formula  functional  remark  result
tetragonal lithium hydroxide (001)/orthorhombic AlGaN2 (110) [wurtzite (10-10)] heterojunction  ML-r2SCAN+rVV10 with HSE06 band edges  -  valence band step from AlGaN2 to LiOH -2.50 eV
P63mc BeO(11-20) on Pnma Na2S5(001)  ML-r2SCAN+rVV10 with HSE06 band edges  -  valence band step from Na2S5 to BeO -2.69 eV
orthorhombic Ag2BaSnSe4 (010)/trigonal CaO2H2 (0001) heterojunction  ML-r2SCAN+rVV10 with HSE06 band edges  -  valence band step from CaO2H2 to Ag2BaSnSe4 1.12 eV
pyrochlore gadolinium stannate (110)/monoclinic bismuth oxide (010) heterojunction  ML-r2SCAN+rVV10 with HSE06 band edges  4f levels left out  valence band step from Bi2O3 to Gd2Sn2O7 -1.32 eV
monoclinic copper germanium sulfide (010)/cubic indium phosphide (110) heterojunction  ML-r2SCAN+rVV10 with HSE06 band edges  -  valence band step from InP to Cu2GeS3 0.43 eV
orthorhombic zinc orthostannate (101) [spinel (111)]/rhombohedral strontium nitride iodide (0001) heterojunction  ML-r2SCAN+rVV10 with HSE06 band edges  -  valence band step from Sr2NI to Zn2SnO4 -0.05 eV
tetragonal Ba2ZrO4 (001)/cubic cadmium selenide (100) heterojunction  ML-r2SCAN+rVV10 with HSE06 band edges  -  valence band step from CdSe to Ba2ZrO4 -1.03 eV
benitoite-type BaTiSi3O9 (0001)/tetragonal Ba2ZnN2 (101) heterojunction  ML-r2SCAN+rVV10 with HSE06 band edges  -  valence band step from Ba2ZnN2 to BaTiSi3O9 -3.16 eV
cubic zirconia (110)/cubic ceria (111) heterojunction  ML-r2SCAN+rVV10 with HSE06 band edges  -  valence band step from CeO2 to ZrO2 0.45 eV
chalcopyrite silver indium telluride (001)/kesterite CZTS (001) heterojunction, coincidence cell 2  ML-r2SCAN+rVV10 with HSE06 band edges  -  valence band step from Cu2ZnSnS4 to AgInTe2 0.40 eV
orthorhombic AlGaN2 (010) [wurtzite (10-10)]/tetragonal copper tungsten sulfide (001) heterojunction  ML-r2SCAN+rVV10 with HSE06 band edges  -  valence band step from Cu2WS4 to AlGaN2 0.02 eV
trigonal SrMg2N2 (10-11)/cubic silicon (111) heterojunction  ML-r2SCAN+rVV10 with HSE06 band edges  -  valence band step from Si to SrMg2N2 -0.61 eV
R-3m KLaO2(0001) on Fm-3m HfO2(110)  ML-r2SCAN+rVV10 with HSE06 band edges  -  valence band step from HfO2 to KLaO2 3.40 eV
cubic cobalt aluminate (110)/orthorhombic silicon diselenide (010) heterojunction  ML-r2SCAN+rVV10 with HSE06 band edges  -  valence band step from SiSe2 to CoAl2O4 -0.34 eV
tetragonal silver aluminum selenide (110)/palmierite-type barium orthovanadate (0001) heterojunction  ML-r2SCAN+rVV10 with HSE06 band edges  -  valence band step from Ba3V2O8 to AgAlSe2 0.33 eV
trigonal magnesium chloride (0001)/zircon-type NbBO4 (110) heterojunction, coincidence cell 2  ML-r2SCAN+rVV10 with HSE06 band edges  -  valence band step from NbBO4 to MgCl2 0.53 eV
cubic gallium antimonide (110)/cubic strontium telluride (100) heterojunction  ML-r2SCAN+rVV10 with HSE06 band edges  -  valence band step from SrTe to GaSb 0.88 eV
Fd-3m La2Hf2O7(110) on Pnma CaH2(001)  ML-r2SCAN+rVV10 with HSE06 band edges  -  valence band step from CaH2 to La2Hf2O7 -1.58 eV
monoclinic gallium oxide (100)/cubic platinum diphosphide (100) heterojunction  ML-r2SCAN+rVV10 with HSE06 band edges  -  valence band step from PtP2 to Ga2O3 -2.38 eV
cubic yttrium nitride (100)/orthorhombic disilicon dinitride oxide (010) heterojunction  ML-r2SCAN+rVV10 with HSE06 band edges  -  valence band step from Si2N2O to YN 1.33 eV
rock-salt lithium fluoride (100)/wurtz-stannite AgCd2GaS4 (100) heterojunction  ML-r2SCAN+rVV10 with HSE06 band edges  -  valence band step from AgCd2GaS4 to LiF -3.70 eV
titanium dioxide (110) (P4_2/mnm)/half-Heusler VFeSb (100) heterojunction  ML-r2SCAN+rVV10 with HSE06 band edges  -  valence band step from VFeSb to TiO2 -2.37 eV
perovskite yttrium scandate (100)/rhombohedral cadmium cyanamide (01-12) heterojunction  ML-r2SCAN+rVV10 with HSE06 band edges  -  valence band step from CdCN2 to YScO3 -1.16 eV
orthorhombic strontium pyrotantalate (010)/cubic cesium hexachlorostannate (100) heterojunction  ML-r2SCAN+rVV10 with HSE06 band edges  -  valence band step from Cs2SnCl6 to Sr2Ta2O7 0.07 eV
P42/mnm GeO2(101) on Fm-3m Mg2Si(111)  ML-r2SCAN+rVV10 with HSE06 band edges  -  valence band step from Mg2Si to GeO2 -3.37 eV
P42/mnm MgF2(101) on I4/mmm Ca4As2O(101)  ML-r2SCAN+rVV10 with HSE06 band edges  -  valence band step from Ca4As2O to MgF2 -6.25 eV
silicon carbide (110) (F-43m)/cubic gallium arsenide (100) heterojunction  ML-r2SCAN+rVV10 with HSE06 band edges  -  valence band step from GaAs to SiC -1.09 eV
rhombohedral yttrium oxyfluoride (0001)/trigonal GST (0001) heterojunction, coincidence cell 2  ML-r2SCAN+rVV10 with HSE06 band edges  -  valence band step from Ge2Sb2Te5 to YOF -2.87 eV
rock-salt lithium fluoride (100)/cubic barium stannate (110) heterojunction  ML-r2SCAN+rVV10 with HSE06 band edges  -  valence band step from BaSnO3 to LiF -2.29 eV
orthorhombic BaAu2P4 (001)/cubic boron arsenide (111)B heterojunction  ML-r2SCAN+rVV10 with HSE06 band edges  -  valence band step from BAs to BaAu2P4 -0.34 eV
rhombohedral SrZrN2 (10-14)/tetragonal copper gallium diselenide (110) heterojunction  ML-r2SCAN+rVV10 with HSE06 band edges  -  valence band step from CuGaSe2 to SrZrN2 -0.24 eV
orthorhombic barium bromide (100)/monoclinic ditellurium pentoxide (100) heterojunction, coincidence cell 2  ML-r2SCAN+rVV10 with HSE06 band edges  -  valence band step from Te2O5 to BaBr2 1.34 eV